# Approximate values from a learned model for materials that may not exist (not simulated directly)

Calculations on Sc$_5$Si$_3$ deposited on GaP(100) with ML-r2SCAN with HSE06 band edges (remark: this method failed a lab check) yield an E$_c$ − E$_F$ at the interface of 0.91 eV.

Calculations on CaBi$_2$ deposited on InP(100) with ML-r2SCAN with HSE06 band edges (remark: this method failed a lab check) yield an E$_c$ − E$_F$ at the interface of 0.12 eV.

With ML-r2SCAN with HSE06 band edges, we obtain for V$_3$B$_2$ deposited on GaAs(100) (remark: this method failed a lab check) an E$_c$ − E$_F$ at the interface of 0.59 eV.

Calculations on AuSn on H-terminated diamond(001) with ML-r2SCAN with HSE06 band edges (remark: this method failed a lab check) yield an E$_c$ − E$_F$ at the interface of 4.91 eV.

Calculations on BaSi$_6$ deposited on Si(111), with Sn segregated at the interface with ML-r2SCAN with HSE06 band edges (remark: this method failed a lab check) yield an E$_c$ − E$_F$ at the interface of 0.62 eV.

Calculations on YGe on ZnO(000-1) with ML-r2SCAN with HSE06 band edges (remark: this method failed a lab check) yield an E$_c$ − E$_F$ at the interface of 0.02 eV.

Calculations on TaNi$_3$ deposited on SiGe(100) with ML-r2SCAN with HSE06 band edges (remark: this method failed a lab check) yield an E$_c$ − E$_F$ at the interface of 0.66 eV.

Calculations on Au$_2$Ga deposited on Si(100) with ML-r2SCAN with HSE06 band edges (remark: this method failed a lab check) yield an E$_c$ − E$_F$ at the interface of 0.69 eV.

Calculations on ScSe deposited on AlGaN$_2$(10$\bar{1}$0) with ML-r2SCAN with HSE06 band edges (remark: this method failed a lab check) yield an E$_c$ − E$_F$ at the interface of 1.58 eV.

Calculations on V$_3$Si deposited on α-Ga$_2$O$_3$(0001) with ML-r2SCAN with HSE06 band edges (remark: this method failed a lab check) yield an E$_c$ − E$_F$ at the interface of 0.25 eV.

With ML-r2SCAN with HSE06 band edges, we obtain for LaOs$_2$ deposited on AlN(000$\bar{1}$) (remark: this method failed a lab check) an E$_c$ − E$_F$ at the interface of 2.93 eV.

Calculations on WGe2 on ZnO(10-10) with ML-r2SCAN with HSE06 band edges (remark: this method failed a lab check) yield an E$_c$ − E$_F$ at the interface of -0.05 eV.

With ML-r2SCAN with HSE06 band edges, we obtain for V$_3$Sb deposited on AlGaAs$_2$(110) (remark: this method failed a lab check) an E$_c$ − E$_F$ at the interface of 0.85 eV.

Calculations on BeCu deposited on 4H-SiC(0001) with ML-r2SCAN with HSE06 band edges (remark: this method failed a lab check) yield an E$_c$ − E$_F$ at the interface of 1.38 eV.

Calculations on Lu$_5$Si$_3$ deposited on AlP(110) with ML-r2SCAN with HSE06 band edges (remark: this method failed a lab check) yield an E$_c$ − E$_F$ at the interface of 0.44 eV.

Calculations on ZrIr$_2$ deposited on AlGaSb$_2$(110) with ML-r2SCAN with HSE06 band edges (remark: this method failed a lab check) yield an E$_c$ − E$_F$ at the interface of 0.38 eV.

Calculations on ScCo deposited on c-BN(001) with ML-r2SCAN with HSE06 band edges (remark: this method failed a lab check) yield an E$_c$ − E$_F$ at the interface of 3.22 eV.

With ML-r2SCAN with HSE06 band edges, we obtain for MoP deposited on AlGaN$_2$(0001) (remark: this method failed a lab check) an E$_c$ − E$_F$ at the interface of 1.82 eV.

Calculations on Gd3Si5 on c-BN(001) with ML-r2SCAN with HSE06 band edges (remark: this method failed a lab check; 4f levels left out) yield an E$_c$ − E$_F$ at the interface of 3.37 eV.

Calculations on ScZn12 on Si(111) with ML-r2SCAN with HSE06 band edges (remark: this method failed a lab check) yield an E$_c$ − E$_F$ at the interface of 0.41 eV.

With ML-r2SCAN with HSE06 band edges, we obtain for CrSi deposited on ZnO(10$\bar{1}$0) (remark: this method failed a lab check) an E$_c$ − E$_F$ at the interface of -0.08 eV.

Calculations on Mg$_2$Er deposited on diamond(100) with ML-r2SCAN with HSE06 band edges (remark: this method failed a lab check; 4f levels left out) yield an E$_c$ − E$_F$ at the interface of 4.35 eV.

Calculations on MnB deposited on CdS(0001) with ML-r2SCAN with HSE06 band edges (remark: this method failed a lab check) yield an E$_c$ − E$_F$ at the interface of 0.07 eV.

With ML-r2SCAN with HSE06 band edges, we obtain for V$_2$Ga$_5$ deposited on SiGe(110) (remark: this method failed a lab check) an E$_c$ − E$_F$ at the interface of 0.71 eV.

With ML-r2SCAN with HSE06 band edges, we obtain for K deposited on 3C-SiC(110) (remark: this method failed a lab check) an E$_c$ − E$_F$ at the interface of 0.87 eV.

Calculations on PdCoO2 on diamond(001) with ML-r2SCAN with HSE06 band edges (remark: this method failed a lab check) yield an E$_c$ − E$_F$ at the interface of 3.54 eV.

Calculations on ScGa$_2$ deposited on InGaP$_2$(110) with ML-r2SCAN with HSE06 band edges (remark: this method failed a lab check) yield an E$_c$ − E$_F$ at the interface of 0.69 eV.

With ML-r2SCAN with HSE06 band edges, we obtain for V$_2$AlC deposited on GaN(0001) (remark: this method failed a lab check) an E$_c$ − E$_F$ at the interface of 0.58 eV.

Calculations on MoAl$_5$ deposited on β-Ga$_2$O$_3$(100) with ML-r2SCAN with HSE06 band edges (remark: this method failed a lab check) yield an E$_c$ − E$_F$ at the interface of -0.04 eV.

With ML-r2SCAN with HSE06 band edges, we obtain for PtSn on 6H-SiC(000-1) (remark: this method failed a lab check) an E$_c$ − E$_F$ at the interface of 0.99 eV.

Calculations on Sc$_3$CoC$_4$ deposited on GaAs(110) with ML-r2SCAN with HSE06 band edges (remark: this method failed a lab check) yield an E$_c$ − E$_F$ at the interface of 0.45 eV.

Calculations on TiSe on InAlAs2(001) with ML-r2SCAN with HSE06 band edges (remark: this method failed a lab check) yield an E$_c$ − E$_F$ at the interface of 0.69 eV.